ML-r2SCAN+rVV10 with HSE06 band edges predicts that SiO$_2$(101) [I-42d] with a tetragonal CoGa$_3$(111) overlayer (remark: this method failed a lab check) has an electron barrier of 3.39 eV. ML-r2SCAN+rVV10 with HSE06 band edges gives I4/mmm TiGa3(001) on Fm-3m SrO(100) (remark: this method failed a lab check) an electron barrier of 0.98 eV. ML-r2SCAN+rVV10 with HSE06 band edges predicts that orthorhombic CaCl$_2$(010) with a CsCl-type TmTl(100) overlayer, fit 2 (remark: this method failed a lab check; 4f levels left out) has an electron barrier of 1.67 eV. ML-r2SCAN+rVV10 with HSE06 band edges predicts that C2/m NbTe2(10-1) on P63/mmc BaNiO3(11-20) (remark: this method failed a lab check) has an electron barrier of 0.52 eV. ML-r2SCAN+rVV10 with HSE06 band edges gives tetragonal CuBSe$_2$(101) with a hexagonal La(0001) overlayer (remark: this method failed a lab check) an electron barrier of 1.14 eV. ML-r2SCAN+rVV10 with HSE06 band edges gives Pnma Ni2Si(101) on I4/mcm BaTe2(112) (remark: this method failed a lab check) an electron barrier of 0.75 eV. ML-r2SCAN+rVV10 with HSE06 band edges gives tetragonal InGaAs$_2$(001) [zincblende (100)] with a tetragonal TiAl(001) overlayer (remark: this method failed a lab check) an electron barrier of 0.07 eV. ML-r2SCAN+rVV10 with HSE06 band edges predicts that InSe(0001) [P-6m2] with a fcc Cu(100) overlayer (remark: this method failed a lab check) has an electron barrier of -0.11 eV.